Surrogate-model predictions

* monoclinic HfO2 (P21/c), Ta on Hf's site next to interstitial Cu: ML-estimated HSE (remark: shallow levels aren't counted) donor level (+/0) above E_v 4.68 eV